Surrogate-model predictions

ML-predicted r2SCAN+rVV10 gives a film of orthorhombic Pd3Te2(110) on orthorhombic OsP2(010) (remark: this method failed a lab check: work of separation) an ideal work of separation (W_sep) of 2.1 J/m2. ML-predicted r2SCAN+rVV10 predicts that a film of rhombohedral KYS2(0001) on trigonal La2O2S(0001) has an ideal work of separation (W_sep) of 0.33 J/m2.